ML estimates for real and hypothetical materials:

Compound, Symmetry, System, Functional, Remark, Result
scandium lanthanum antimonide (ScLaSb2), P-4m2, interstitial K atom, "an ML model of the study of a defect (r2SCAN+rVV10, against HSE06's band edges)", further charges may be stable, ΔHf of the defect at EF = E_VBM + Eg/2 in its most favorable growth limit 1.26 eV
Bi2CdO7S, Pbcm, -, ML-r2SCAN+U+rVV10, -, electron band mass 0.66 mₑ
a-Ta0.22Ge0.14Si0.06Se0.58, -, -, ML-r2SCAN+rVV10, a learned potential made the glass, formation energy per atom -0.58 eV atom⁻¹
actinium americium oxide (AcAmO3), Pm-3m, -, ML-DD-r2SCANH with spin-orbit coupling, -, estimated energy gap 2.73 eV
UH4C5N2O7, P2_1/c, -, ML-r2SCAN+rVV10, -, electron band mass 26.2 mₑ
Co3Cd/a-SiO2, -, -, ML-r2SCAN, a learned potential made the glass, unrelaxed interfacial separation energy per unit area 0.33 J m-2
Cr3Cd/a-Al2O3, -, -, ML-r2SCAN, a learned potential made the glass, unrelaxed interfacial separation energy per unit area 0.85 J m-2
BaC2In3N, C2, -, ML-r2SCAN, -, estimated energy gap 0.00 eV
ordered Ra2PI0.5Cl0.5, P2/m, -, ML-r2SCAN+rVV10, -, hole mass 5.0 mₑ
NiO4S, P2_1/m, -, ML-r2SCAN+U, without LO-TO splitting, ω_max(Γ) 1233 cm⁻¹
yttrium iridium oxide (Y2IrO6), Pc, (010) surface plane, ML-r2SCAN, -, γ_surf 1.11 J m-2
amorphous Zr72Hf19Al9 oxynitride with 73% N, -, -, ML-r2SCAN+rVV10, a learned potential made the glass, formation energy per atom -2.19 eV atom⁻¹